ML estimates (not first-principles results).

| Crystal | Functional | Remark | Estimated Tauc gap [eV] |
|---|---|---|---|
| As–Sb–Se–S glass (9 at.% As, 34 at.% Sb, 46 at.% Se and 11 at.% S) | ML-r2SCAN with HSE06's shift | a learned potential made the glass; this method failed a lab check | 1.40 |